Values estimated by a neural network for materials that may not exist.

Task: estimate the ML-r²SCAN with hybrid band edges result for the AlO1.09N0.27/4H-SiC interface (remark: a learned potential made the glass; this method failed a lab check).
Answer: electron barrier 0.67 eV